Estimated by a model fitted to DFT

- hexagonal BN, boron-molybdenum pair (B_N–Mo_B): estimated HSE06 association energy for E_F at midgap (positive means attraction) 3.61 eV
- 2H-AlN, hafnium-molybdenum pair (Hf_Al–Mo_Al): ML-estimated HSE06 (remark: shallow levels aren't counted) (4+/3+) defect level above the top of the valence band 0.33 eV
- bixbyite In2O3 in Ia-3, Be on In's site next to interstitial H: ML-estimated HSE06 association energy for neutral pair from neutral constituents (positive means attraction) 2.57 eV
- baddeleyite-type HfO2, lanthanum-silicon pair (La_Hf–Si_O): ML-predicted HSE06 association energy for La_Hf^- + Si_O^4+ ⇌ (La_Hf–Si_O)^3+ (positive means attraction) 1.65 eV
- wurtzite GaN, diffusion of interstitial tantalum, +1 charge state: estimated r2SCAN migration barrier 1.39 eV
- beta-Ga2O3 in C2/m, zinc-manganese pair (Zn_Ga–Mn_i): ML-HSE06 association energy for Zn_Ga^- + Mn_i^+ ⇌ (Zn_Ga–Mn_i)^0 (positive means attraction) 0.75 eV
- monoclinic ZrO2 in P21/c, calcium-hafnium pair (Ca_Zr–Hf_Zr): estimated HSE06 association energy for neutral pair from neutral constituents (positive means attraction) 0.02 eV
- ordered Hf0.5Zr0.5O2 in Pc, scandium-chromium pair (Sc_Zr–Cr_i), an ordered alloy: estimated HSE06 (remark: shallow levels aren't counted) (2+/+) defect level below the bottom of the conduction band 3.22 eV
- cubic BAs in F-43m, Hf on B's site next to Ta on B's site: surrogate HSE06 (remark: shallow levels aren't counted) (2+/+) defect level above the top of the valence band 0.84 eV
- 4H-SiC in P63mc, P on C's site next to interstitial Cu: ML-estimated HSE06 association energy for P_C^+ + Cu_i^+ ⇌ (P_C–Cu_i)^2+ (positive means attraction) -0.32 eV
- theta-Al2O3, lithium-chlorine pair (Li_Al–Cl_i): ML-HSE06 (remark: shallow levels aren't counted) (+/0) defect level above the top of the valence band 0.85 eV
- α-quartz SiO2 in P3221, silver-arsenic pair (Ag_Si–As_O): ML-HSE06 association energy for Ag_Si^+ + As_O^2+ ⇌ (Ag_Si–As_O)^3+ (positive means attraction) 7.56 eV
- zinc blende ZnSe, diffusion of interstitial manganese, neutral: ML-r2SCAN migration barrier 0.41 eV
- diamond (C), gallium-hydrogen pair (Ga_C–H_i): ML-estimated HSE06 association energy for Ga_C^- + H_i^+ ⇌ (Ga_C–H_i)^0 (positive means attraction) 2.49 eV
- diamond cubic Si, phosphorus-silicon pair (P_Si–Si_i): ML-predicted HSE06 association energy for neutral pair from neutral constituents (positive means attraction) 1.24 eV
- Y3Al5O12 in Ia-3d, Fe migration by the interstitial mechanism, garnet, charge +1: surrogate r2SCAN migration barrier 0.5 eV
- hexagonal GeO2, arsenic-titanium pair (As_O–Ti_Ge): ML-HSE06 association energy for As_O^3+ + Ti_Ge^0 ⇌ (As_O–Ti_Ge)^3+ (positive means attraction) 1.18 eV
- zinc blende GaSb in F-43m, tellurium-lithium pair (Te_Sb–Li_i): surrogate HSE06 association energy for Te_Sb^+ + Li_i^+ + 2 e⁻ ⇌ (Te_Sb–Li_i)^0 (positive means attraction) 0.02 eV
- cubic InP in F-43m, tantalum-lithium pair (Ta_In–Li_i): ML-estimated HSE06 association energy for neutral pair from neutral constituents (positive means attraction) 0.15 eV
- ZB GaAs, magnesium-chlorine pair (Mg_Ga–Cl_i): estimated HSE06 (remark: shallow levels aren't counted) (0/2-) defect level above the top of the valence band 1.05 eV
- anatase TiO2 in I41/amd, pair made of gallium substituting for oxygen and vanadium in an interstitial position: surrogate HSE06 (remark: shallow levels aren't counted) (8+/6+) defect level above the top of the valence band 1.98 eV
- rutile SnO2, carbon-antimony pair (C_O–Sb_Sn): ML-predicted HSE06 association energy for neutral pair from neutral constituents (positive means attraction) 1.65 eV
- ceria (CeO2) in Fm-3m, Be on Ce's site next to K on Ce's site: surrogate HSE06 (remark: shallow levels aren't counted) (4-/5-) defect level above the top of the valence band 1.94 eV
- hexagonal La2O3 in P-3m1, F on O's site next to Ta on La's site: ML-estimated HSE06 association energy for neutral pair from neutral constituents (positive means attraction) 0.35 eV
- zinc blende ZnTe, diffusion of interstitial ruthenium, neutral: estimated HSE06 migration barrier 0.9 eV
- 2H-WSe2 in P63/mmc, molybdenum-niobium pair (Mo_W–Nb_W): surrogate HSE06 association energy for Mo_W^0 + Nb_W^- ⇌ (Mo_W–Nb_W)^- (positive means attraction) -0.17 eV
- bixbyite Y2O3, tantalum-oxygen pair (Ta_Y–O_i): estimated HSE06 association energy for Ta_Y^2+ + O_i^0 ⇌ (Ta_Y–O_i)^2+ (positive means attraction) 0.19 eV
- sinoite (Si2N2O), lithium-copper pair (Li_Si–Cu_i): ML-predicted HSE06 (remark: shallow levels aren't counted) (2+/+) defect level above the top of the valence band 0.1 eV